Si0.95Mg0.05O1.143N0.538 glass was studied in ML-r2SCAN+rVV10 (remark: a learned potential made the glass), where its formation energy E_f equals -2.25 eV atom⁻¹.